Surrogate-model predictions

| formula | case | theory | binding energy (positive if they attract) (O_N(+1) + Zr_Al(+1) → O_N–Zr_Al(+2)) [eV] |
|---|---|---|---|
| w-AlN | oxygen replacing a nitrogen atom next to zirconium at an aluminum site | ML-estimated HSE06 | -0.6 |